Machine-learning estimates, not calculations

Calculations on the Pb(111)/MoSi-terminated Mo₃Si(001) (A15 type) interface with surrogate r2SCAN+rVV10 (remark: this method has passed no lab check, and failed one on pairs that react) yield a work of separation of 1.8 J/m².
With surrogate r2SCAN+rVV10, we obtain for Ru(0001) (P6₃/mmc) on ZrSi(001) (Cmcm) a work of separation of 4.2 J/m².
Calculations on P-3m1 CaCd2P2(0001) on R3m Sb2TeSe2(0001) with surrogate r2SCAN+rVV10 yield a work of separation of 0.6 J/m².
Calculations on CuAu(001) (P4/mmm) on Ca₂Ge(001) (Pnma) with surrogate r2SCAN+rVV10 (remark: this method failed a lab check: work of separation) yield a work of separation of 2.3 J/m².
With surrogate r2SCAN+rVV10, we obtain for Cu₂ZnSiTe₄(110) (I4̄2m) on GaSb(110) (F4̄3m) a work of separation of 0.6 J/m².
Calculations on TaMoN(001) (P4/nmm) on ZnGa₂O₄(100) (Fd3̄m) with surrogate r2SCAN+rVV10 (remark: this method failed a lab check: work of separation) yield a work of separation of 2.6 J/m².
With surrogate r2SCAN+rVV10, we obtain for Pmmn Ag3Sn(100) on C2/m MnPS3(001) (remark: this method failed a lab check: work of separation) a work of separation of 0.4 J/m².
Calculations on Nb₂B₃(010) (Cmcm) on ThN(111) (Fm3̄m) with surrogate r2SCAN+rVV10 yield a work of separation of 3.4 J/m².
With surrogate r2SCAN+rVV10, we obtain for Pt(110) (Fm3̄m) on Sr₂Si(001) (Pnma) (remark: this method failed a lab check: work of separation) a work of separation of 3.3 J/m².
With surrogate r2SCAN+rVV10, we obtain for Ta₂C(011̄1) (P3̄m1) on TaRu(101) (P4/mmm) a work of separation of 4.4 J/m².
With surrogate r2SCAN+rVV10, we obtain for NbRh₃(110) (Pm3̄m) on Ho(101̄0) (P6₃/mmc) a work of separation of 4.5 J/m².
Calculations on Pt₃Si(101̄) (C2/m) on Nb₄AlC₃(0001) (P6₃/mmc) with surrogate r2SCAN+rVV10 yield a work of separation of 4.5 J/m².
Calculations on Al(111) (Fm3̄m) on TlBiS₂(101̄4) (R3̄m) with surrogate r2SCAN+rVV10 (remark: this method failed a lab check: work of separation) yield a work of separation of 0.9 J/m².
With surrogate r2SCAN+rVV10, we obtain for R-3m Y2C(10-14) on Fm-3m Cs2SnCl6(100) (remark: this method failed a lab check: work of separation) a work of separation of 1.6 J/m².
Calculations on MnIr(110) (P4/mmm) on HgCdTe₂(100) (P4̄m2) [zincblende (110)] with surrogate r2SCAN+rVV10 (remark: this method failed a lab check: work of separation) yield a work of separation of 1.9 J/m².
Calculations on Cu₃Al(001) (Pmmn) on GeTe(111) (Fm3̄m) with surrogate r2SCAN+rVV10 (remark: this method failed a lab check: work of separation) yield a work of separation of 1.2 J/m².
With surrogate r2SCAN+rVV10, we obtain for I41/amd CaCrO4(110) on R-3m MgCN2(01-12) a work of separation of 0.7 J/m².
Calculations on R-3m TlBiS2(0001) on P63/mmc WS2(0001) with surrogate r2SCAN+rVV10 yield a work of separation of 0.2 J/m².
With surrogate r2SCAN+rVV10, we obtain for CuMnAs(001) (P4/nmm) on NiSi₂(111) (Fm3̄m) a work of separation of 2.9 J/m².
Calculations on Sc₃InN(110) (Pm3̄m) on NiSb(101̄1) (P6₃/mmc) with surrogate r2SCAN+rVV10 yield a work of separation of 2.8 J/m².
Calculations on P21/m MoTe2(001) on I4/m Nb4N5(100) with surrogate r2SCAN+rVV10 yield a work of separation of 0.9 J/m².
With surrogate r2SCAN+rVV10, we obtain for Fe₃Si(100) (Fm3̄m) on Cu₃Sn(001) (Pmmn) a work of separation of 3.2 J/m².
With surrogate r2SCAN+rVV10, we obtain for ScB₁₂(100) (Fm3̄m) on HfMo₂(110) (Fd3̄m) a work of separation of 5.4 J/m².
With surrogate r2SCAN+rVV10, we obtain for Rb₂O(100) (Fm3̄m) on GaPO₄(101̄2) (P3₁21) a work of separation of 1 J/m².
With surrogate r2SCAN+rVV10, we obtain for HoTl(111) (Pm3̄m) on TiO₂(100) (P4₂/mnm) (remark: this method failed a lab check: work of separation) a work of separation of 2.2 J/m².
With surrogate r2SCAN+rVV10, we obtain for ZrSiS(001) (P4/nmm) on TiS₃(001) (P2₁/m) (remark: this method failed a lab check: work of separation) a work of separation of 0.3 J/m².
With surrogate r2SCAN+rVV10, we obtain for LaZn₅(112̄1) (P6/mmm) on YAg(110) (Pm3̄m) a work of separation of 2.3 J/m².
With surrogate r2SCAN+rVV10, we obtain for ZrRu(100) (Pm3̄m) on YN(100) (Fm3̄m) (remark: this method failed a lab check: work of separation) a work of separation of 2.3 J/m².
With surrogate r2SCAN+rVV10, we obtain for Sm(0001) (P6₃/mmc) on SiB₃(110) (Imma) (remark: this method failed a lab check: work of separation) a work of separation of 3.3 J/m².
Calculations on Hf₂Te(001) (C2/m) on ScSb(100) (Fm3̄m) with surrogate r2SCAN+rVV10 yield a work of separation of 0.9 J/m².
With surrogate r2SCAN+rVV10, we obtain for the Ir(001)/VN(001) (rock salt type) interface (remark: this method has passed no lab check, and failed one on pairs that react) a work of separation of 3.2 J/m².
Calculations on TaIr₃(111) (Pm3̄m) on LaSn₃(110) (Pm3̄m) with surrogate r2SCAN+rVV10 yield a work of separation of 2.8 J/m².